Surrogate-model predictions (not first-principles results):

[ML-r2SCAN meta-GGA] Pd4 Sc3 (I4/mmm, tetragonal): cohesive energy = 4.95 eV/atom
[ML-r2SCAN meta-GGA] F5 K1 Li1 Y1 (P21/c, monoclinic): cohesive energy = 5.19 eV/atom
[ML-r2SCAN meta-GGA] LiAcLa (P4/nmm): cohesive energy = 2.99 eV/atom
[ML-r2SCAN meta-GGA] Hf3Os2 (P4/mmm): cohesive energy = 7.61 eV/atom
[ML-r2SCAN meta-GGA] Ga6 Ir1 La4 Ti6 (Im-3m, cubic): cohesive energy = 4.46 eV/atom
[ML-r2SCAN meta-GGA] Hf1 N6 Re3 (Fm-3, cubic): cohesive energy = 6.27 eV/atom
[ML-r2SCAN meta-GGA] Al8 C8 Mn13 Ta3 (P-3m1, trigonal): cohesive energy = 5.12 eV/atom
[ML-r2SCAN+rVV10] Cs3 Nb1 Po1 Te3 (P1, triclinic): cohesive energy = 3.36 eV/atom